A fitted model's guesses for possibly hypothetical materials (not simulated directly).

ML-r2SCAN predicts that a-FeMgW (atomic ratio Fe:Mg:W = 61:29:10) (remark: a learned potential made the glass) has a density of 6.7 g/cc.

ML-r2SCAN with HSE06 band edges gives ZrGa on GaP(001) (remark: this method failed a lab check) an electron injection barrier of 1.1 eV.